Calculated results with some random noise added

Formula & Case & Theory & Remark & Result \\
\hline
beta-Ga2O3 & Li_{Ga}-Si_{Ga} pair & approximate HSE06 hybrid DFT & - & binding energy of the complex for (Li_{Ga}-Si_{Ga})⁻¹ formed from Li_{Ga}⁻² + Si_{Ga}⁺¹ (energy cost of separating the pair) 0.96 eV \\
ferroelectric orthorhombic HfO2 & C_{O}-C_{O} pair & approximate HSE06 hybrid DFT & a level of C_O–C_O may be missing & binding energy of the complex for (C_{O}-C_{O})⁻² formed from C_{O}⁻¹ + C_{O}⁻¹ (energy cost of separating the pair) 3.06 eV \\